Surrogate-model predictions

{"compound": "Pm-3m BaMoO3(100) on P63/mmc Co(10-10)", "method": "ML-predicted r2SCAN+rVV10", "W_sep [J/m2]": 2.59}
{"compound": "Im-3m Li(110) on P-6m2 MoP(10-11)", "method": "ML-predicted r2SCAN+rVV10", "W_sep [J/m2]": 2.26}
{"compound": "HfGeTe4(010)/InGaP2(112) [zincblende (110)]", "method": "ML-predicted r2SCAN+rVV10", "W_sep [J/m2]": 0.33}
{"compound": "Pm-3m LiTl(111) on P63/mmc Ti(10-10)", "method": "ML-predicted r2SCAN+rVV10", "W_sep [J/m2]": 2.28}
{"compound": "Ru(0001)/NiSi3P4(102)", "method": "ML-predicted r2SCAN+rVV10", "remark": "this method failed a lab check: work of separation", "W_sep [J/m2]": 3.19}
{"compound": "CuZn(110) on top of TiAl-terminated Ti3AlC(111)", "method": "ML-predicted r2SCAN+rVV10", "remark": "this method has passed no lab check, and failed one on pairs that react", "W_sep [J/m2]": 3.37}
{"compound": "ScPO4(110)/PbS(100)", "method": "ML-predicted r2SCAN+rVV10", "W_sep [J/m2]": 0.41}
{"compound": "F-43m ZnSe(110) on P-3m1 CaI2(0001)", "method": "ML-predicted r2SCAN+rVV10", "W_sep [J/m2]": 0.17}